Machine-learning estimates, not calculations

Task: estimate the estimated r²SCAN result for Hf migration by the vacancy mechanism in BAs [F-43m] (zinc-blende, on B's site, paired with a vacancy of B, charge +1).
Answer: migration barrier 3.82 eV